{"compound": "In0.1875Al0.6875Ga0.125N/Al0.3125Ga0.6875N on GaN(10−10)", "method": "ML-HSE06 with spin–orbit coupling", "remark": "this method failed a lab check", "electron barrier from the first layer into the second [eV]": 0.13}
{"compound": "Al0.8125Ga0.1875Sb/GaSb on InAs(001)", "method": "ML-HSE06 with spin–orbit coupling", "remark": "this method failed a lab check", "electron barrier from the first layer into the second [eV]": -0.37}
{"compound": "In0.75Ga0.25As0.75Sb0.25/GaSb on InAs(001)", "method": "ML-HSE06 with spin–orbit coupling", "remark": "this method failed a lab check", "electron barrier from the first layer into the second [eV]": 0.81}
{"compound": "GaAsP (31.25% P)/AlGaP (68.75% Al) interface, pseudomorphic on GaAs(001)", "method": "ML-HSE06 with spin–orbit coupling", "remark": "this method failed a lab check", "electron barrier from the first layer into the second [eV]": -0.35}
{"compound": "InSb/In₀.₄₃₇₅Al₀.₅Ga₀.₀₆₂₅As₀.₇₅P₀.₂₅ interface, pseudomorphic on InP(001)", "method": "ML-HSE06 with spin–orbit coupling", "remark": "this method failed a lab check", "electron barrier from the first layer into the second [eV]": 0.24}
{"compound": "Hg₀.₅₆₂₅Cd₀.₄₃₇₅S₀.₇₅Se₀.₂₅/AlPSb (87.5% Sb) interface, pseudomorphic on InP(001)", "method": "ML-HSE06 with spin–orbit coupling", "remark": "this method failed a lab check", "electron barrier from the first layer into the second [eV]": 1.34}
{"compound": "In₀.₃₇₅Ga₀.₆₂₅As₀.₄₃₇₅Sb₀.₅₆₂₅/InAsP (31.25% P) interface, pseudomorphic on InP(001)", "method": "ML-HSE06 with spin–orbit coupling", "remark": "this method failed a lab check", "electron barrier from the first layer into the second [eV]": -0.38}
{"compound": "In₀.₃₇₅Al₀.₆₂₅As₀.₄₃₇₅Sb₀.₅₆₂₅/AlSb interface, pseudomorphic on GaSb(110)", "method": "ML-HSE06 with spin–orbit coupling", "remark": "this method failed a lab check", "electron barrier from the first layer into the second [eV]": 0.36}
{"compound": "In₀.₆₂₅Al₀.₂₅Ga₀.₁₂₅P/InGaAs (25% In) interface, pseudomorphic on GaAs(001)", "method": "ML-HSE06 with spin–orbit coupling", "remark": "this method failed a lab check", "electron barrier from the first layer into the second [eV]": -0.49}
{"compound": "GaAs0.75P0.25/In0.5625Al0.4375P on GaAs(110)", "method": "ML-HSE06 with spin–orbit coupling", "remark": "this method failed a lab check", "electron barrier from the first layer into the second [eV]": 0.05}
{"compound": "AlGaP (56.25% Al)/In₀.₁₂₅Al₀.₅Ga₀.₃₇₅As interface, pseudomorphic on GaAs(001)", "method": "ML-HSE06 with spin–orbit coupling", "remark": "this method failed a lab check", "electron barrier from the first layer into the second [eV]": 0.44}
{"compound": "In0.5Ga0.5As/GaAs0.6875Sb0.3125 on InP(110)", "method": "ML-HSE06 with spin–orbit coupling", "remark": "this method failed a lab check", "electron barrier from the first layer into the second [eV]": 0.22}
{"compound": "In₀.₁₂₅Al₀.₈₇₅As₀.₂₅Sb₀.₇₅/Al₀.₆₂₅Ga₀.₃₇₅As₀.₁₈₇₅Sb₀.₈₁₂₅ interface, pseudomorphic on GaSb(001)", "method": "ML-HSE06 with spin–orbit coupling", "remark": "this method failed a lab check", "electron barrier from the first layer into the second [eV]": 0.00}
{"compound": "InP/Al₀.₈₇₅Ga₀.₁₂₅As₀.₄₃₇₅Sb₀.₅₆₂₅ interface, pseudomorphic on AlP(001)", "method": "ML-HSE06 with spin–orbit coupling", "remark": "this method failed a lab check", "electron barrier from the first layer into the second [eV]": 0.01}
{"compound": "Al₀.₀₆₂₅Ga₀.₉₃₇₅As₀.₅₆₂₅Sb₀.₄₃₇₅/AlGaSb (43.75% Al) interface, pseudomorphic on GaSb(001)", "method": "ML-HSE06 with spin–orbit coupling", "remark": "this method failed a lab check", "electron barrier from the first layer into the second [eV]": 0.81}
{"compound": "InGaAs (50% In)/AlAsSb (56.25% Sb) interface, pseudomorphic on GaSb(001)", "method": "ML-HSE06 with spin–orbit coupling", "remark": "this method failed a lab check", "electron barrier from the first layer into the second [eV]": 1.00}
{"compound": "In0.125Al0.875As0.625Sb0.375/In0.4375Al0.125Ga0.4375As0.75Sb0.25 on In0.8125Al0.1875As(001)", "method": "ML-HSE06 with spin–orbit coupling", "remark": "this method failed a lab check", "electron barrier from the first layer into the second [eV]": -0.73}
{"compound": "In₀.₈₇₅Ga₀.₁₂₅As₀.₈₇₅Sb₀.₁₂₅/InAlAs (25% In) interface, pseudomorphic on InP₀.₅₆₂₅Sb₀.₄₃₇₅(001)", "method": "ML-HSE06 with spin–orbit coupling", "remark": "this method failed a lab check", "electron barrier from the first layer into the second [eV]": 0.89}
{"compound": "AlAsP (18.75% P)/Al₀.₃₁₂₅Ga₀.₆₈₇₅As₀.₈₁₂₅Sb₀.₁₈₇₅ interface, pseudomorphic on InP(001)", "method": "ML-HSE06 with spin–orbit coupling", "remark": "this method failed a lab check", "electron barrier from the first layer into the second [eV]": 0.05}
{"compound": "InGaAs (43.75% In)/AlAsSb (87.5% Sb) interface, pseudomorphic on InP(001)", "method": "ML-HSE06 with spin–orbit coupling", "remark": "this method failed a lab check", "electron barrier from the first layer into the second [eV]": 0.86}
{"compound": "In₀.₀₆₂₅Ga₀.₉₃₇₅As₀.₁₈₇₅P₀.₈₁₂₅/GaAsP (93.75% P) interface, pseudomorphic on GaP(110)", "method": "ML-HSE06 with spin–orbit coupling", "remark": "this method failed a lab check", "electron barrier from the first layer into the second [eV]": 0.09}
{"compound": "InAlAs (50% In)/Hg₀.₆₈₇₅Cd₀.₃₁₂₅S₀.₈₁₂₅Te₀.₁₈₇₅ interface, pseudomorphic on InP(110)", "method": "ML-HSE06 with spin–orbit coupling", "remark": "this method failed a lab check", "electron barrier from the first layer into the second [eV]": -1.01}
{"compound": "InGaAs (31.25% In)/ZnCdS (68.75% Zn) interface, pseudomorphic on GaAs(001)", "method": "ML-HSE06 with spin–orbit coupling", "remark": "this method failed a lab check", "electron barrier from the first layer into the second [eV]": 0.25}
{"compound": "Al0.9375Ga0.0625As0.1875Sb0.8125/Al0.9375Ga0.0625As0.125Sb0.875 on GaAs0.875P0.125(001)", "method": "ML-HSE06 with spin–orbit coupling", "remark": "this method failed a lab check", "electron barrier from the first layer into the second [eV]": 0.00}